Estimated by a model fitted to DFT

formula; space group; case; functional; remark; result
4H-SiC; -; complex of a germanium atom occupying a carbon site and substitutional magnesium on the silicon sublattice; ML-predicted HSE06; shallow levels aren't counted; +2/+1 level relative to the VBM 0.45 eV
baddeleyite-type HfO2; -; single N interstitial and La occupying one Hf site side by side; ML-estimated HSE06; -; neutral complex dissociation energy 2.55 eV
wurtzite GaN; -; Al_Ga-Sr_Ga complex; ML-HSE06; shallow levels aren't counted; +1/0 thermodynamic level (from VBM) 0.25 eV
monoclinic ZrO2; -; complex of one Y atom in place of a host Zr atom and the P-on-Zr substitution at nearest-neighbour separation; ML-estimated HSE06; -; defect-pair binding energy for P_Zr(-1) + Y_Zr(-1) → P_Zr–Y_Zr(-2) 0.08 eV
corundum (Al2O3); -; first-neighbour pair formed by Sn at a site normally held by Al and the Mg-on-Al substitution; ML-estimated HSE06; -; binding energy (positive if they attract) (between neutral defects) 5.82 eV
diamond cubic Si; Fd-3m; K_Si-Cr_i complex; ML-estimated HSE06; -; neutral-state association energy 1.85 eV
β-Ga2O3; -; Mg_Ga substitution beside a Cd_Ga substitution; ML-predicted HSE06; shallow levels aren't counted; transition level below conduction band (-1/-2) 2.67 eV